Task: estimate the ML-r²SCAN result for ScMnS2 [P4/mmm, tetragonal].
Answer: reflectivity at 650 nm 32.2 %

Q: What does ML-r²SCAN give for Sr2Mg2Sc8GeAu2 [R-3m, rhombohedral]?
A: The reflectivity at 650 nm is 52.4 %.

Q: What does ML-r²SCAN give for NpPd2P2 [I4/mmm, tetragonal]?
A: The reflectivity at 650 nm is 48.9 %.

Task: estimate the ML-r²SCAN result for La4AuPt3 [Pmm2].
Answer: reflectivity at 650 nm 43.3 %

Task: estimate the ML-r²SCAN result for Mn2CuZn6 [P6/mmm, hexagonal].
Answer: reflectivity at 650 nm 60.8 %

Task: estimate the ML-r²SCAN result for CoRuMgSi [Pmmm, orthorhombic].
Answer: reflectivity at 650 nm 52.9 %

Task: estimate the ML-r²SCAN result for SrMgAl2Ga2 [P4mm, tetragonal].
Answer: reflectivity at 650 nm 59.9 %

Task: estimate the ML-r²SCAN result for Ba3Cu2As4 [P-3m1, trigonal].
Answer: reflectivity at 650 nm 37.2 %

Task: estimate the ML-r²SCAN result for B5Ga3 [Cmmm].
Answer: reflectivity at 650 nm 59.3 %

Q: What does ML-r²SCAN give for Hf2Mg2ZrAl4Ge2 [P-3m1]?
A: The reflectivity at 650 nm is 52.5 %.

Q: What does ML-r²SCAN give for Zr3AuN [Imma, orthorhombic]?
A: The reflectivity at 650 nm is 51.6 %.

Task: estimate the ML-r²SCAN result for La5Pd4Zn [P4/mmm, tetragonal].
Answer: reflectivity at 650 nm 50.3 %

Q: What does ML-r²SCAN give for Y2MgGeC [P4/mmm]?
A: The reflectivity at 650 nm is 44.3 %.

Task: estimate the ML-r²SCAN result for TaCrMn [Imma, orthorhombic].
Answer: reflectivity at 650 nm 60.8 %

Q: What does ML-r²SCAN give for La2ZnP [Amm2]?
A: The reflectivity at 650 nm is 41.8 %.

Q: What does ML-r²SCAN+rVV10 give for Sc3InTe2 [Immm, orthorhombic]?
A: The reflectivity at 650 nm is 45.3 %.

Q: What does ML-r²SCAN give for Y2AuIr [Fm-3m, cubic]?
A: The reflectivity at 650 nm is 47.2 %.

Q: What does ML-r²SCAN give for W5Nb6Rh [Immm, orthorhombic]?
A: The reflectivity at 650 nm is 64.9 %.

Q: What does ML-r²SCAN give for Sr2MgIr2 [P63/m, hexagonal]?
A: The reflectivity at 650 nm is 45.1 %.

Q: What does ML-r²SCAN give for AlNiCu2 [P4/mmm]?
A: The reflectivity at 650 nm is 56.7 %.

Task: estimate the ML-r²SCAN result for CaLa2Y2 [R-3m, rhombohedral].
Answer: reflectivity at 650 nm 60.5 %

Task: estimate the ML-r²SCAN+rVV10 result for Sc28Hg2TeS21 [R-3m, rhombohedral].
Answer: reflectivity at 650 nm 58.5 %

Task: estimate the ML-r²SCAN result for TaNbSn [P4/nmm, tetragonal].
Answer: reflectivity at 650 nm 54.8 %

Task: estimate the ML-r²SCAN result for Ca4CoAg [C2/c].
Answer: reflectivity at 650 nm 65.2 %